Q: What does ML-r2SCAN give for AgSc [Pm-3m]?
A: The AU is 0.8.

Q: What does ML-r2SCAN give for IrCaGe [C2/m]?
A: The AU is 1.4.

Q: What does ML-r2SCAN+rVV10 give for In₆PdSb₂ [P-62m]?
A: The AU is 1.6.

Task: estimate the ML-r2SCAN result for Rh₂PdNi₂Zn₂ [I4/mmm].
Answer: AU 1.6

Task: estimate the ML-r2SCAN result for ZnCuZr₂ [P4/mmm].
Answer: AU 2.3

Q: What does ML-r2SCAN give for LaTi5SbP [P-4m2]?
A: The AU is 0.3.

Task: estimate the ML-r2SCAN result for Ir₅Ti₄Sc [P4/mmm].
Answer: AU 0.18

Q: What does ML-r2SCAN give for Cu₃Ga₄Be₂Mg [Cmcm]?
A: The AU is 0.4.

Task: estimate the ML-r2SCAN+rVV10 result for Mo₃RbTe₃ [P6₃/m].
Answer: AU 2.8

Task: estimate the ML-r2SCAN result for RhNi₂As [I-43m].
Answer: AU 0.5

Task: estimate the ML-r2SCAN+rVV10 result for SnInCuS₄ [P-1].
Answer: AU 1.3

Task: estimate the ML-r2SCAN result for Ti₃Ga₄Si₂Tc₃ [P1].
Answer: AU 0.3